Surrogate-model predictions

monoclinic O2Zr, pair made of barium on the zirconium site and a copper interstitial / estimated hybrid DFT (HSE06) / binding energy (positive if they attract) (Ba_Zr(-2) + Cu_i(+2) → Ba_Zr–Cu_i(0)): 1.02 eV
4H-CSi in P63mc, pair made of a carbon interstitial and a cobalt interstitial / ML-estimated hybrid DFT (HSE06) / binding energy (positive if they attract) (C_i(+1) + Co_i(+1) → C_i–Co_i(+2)): 0.65 eV
2H-MoS2 in P63/mmc, pair made of a hydrogen interstitial and an oxygen interstitial / ML-hybrid DFT (HSE06) / binding energy (positive if they attract) (H_i(-1) + O_i(0) → H_i–O_i(-1)): 0.27 eV
rutile O2Ti, pair made of aluminum on the titanium site and iron on the titanium site / ML-hybrid DFT (HSE06) / binding energy (positive if they attract) (Al_Ti(+1) + Fe_Ti(+1) → Al_Ti–Fe_Ti(+2)): 0.33 eV
monoclinic HfO2, pair made of a hafnium interstitial and a vanadium interstitial / ML-hybrid DFT (HSE06) / binding energy (positive if they attract) (Fermi level at the host's own trapped hole's level): -1.95 eV
MgO in Fm-3m, Al on Mg's site next to interstitial K / surrogate hybrid DFT (HSE06) (remark: shallow levels aren't counted) / transition level above valence band (+2/0): 6.35 eV
monoclinic Ga2O3, pair made of copper on the gallium site and lithium on the gallium site / surrogate hybrid DFT (HSE06) (remark: shallow levels aren't counted) / transition level above valence band (-1/-2): 1.9 eV
3C-GaP, pair made of nitrogen on the phosphorus site and rhenium on the gallium site / ML-hybrid DFT (HSE06) / binding energy (positive if they attract) (N_P(0) + Re_Ga(+2) → N_P–Re_Ga(+2)): 0.01 eV